Estimates, from a fitted model

For each compound: ML-estimated band gap energy [electron-volts]; ML-estimated enthalpy of formation [eV/atom]; ML-estimated melting temperature [kelvins]; ML-estimated thermal conductivity [W/(m K)]
TaAsO4 is 3.65 -2.3 1287 2.29
Sm3DyS6 is 2.14 -2.3 1900 1.34
SnBi2S4 is 0.78 -0.40 1018 0.80
Fe3TeO6 (R-3) is 2.23 -1.5 1423 3.18
CsMgGeClO4 is 5.38 -2.1 1257 1.80
CrSnSe3 is 0.68 -0.57 1118 1.64
Lu4Te3O4 is 1.19 -2.8 1963 10.9
Cu2ZnSn0.94Ge0.06S4 (I-4) is 1.54 -0.59 1293 4.29
CsSc0.04Lu6.96Se11 is 1.69 -2.0 1942 1.41
SrK3InCd2P4 is 1.56 -0.61 1160 1.25
Al0.97Ga0.03Eu0.7CoO4 is 1.99 -2.7 1770 5.3
TeS is 1.38 0.00 589 1.91
Pb0.79Ba0.21Se is 0.74 -0.9 1326 0.79
FeAsH7O8 is 3.19 -1.2 602 1.78
O0.04Cl0.96 is 3.03 -0.15 192 1.27
K2Yb2CdSe5 is 1.78 -1.6 1358 1.27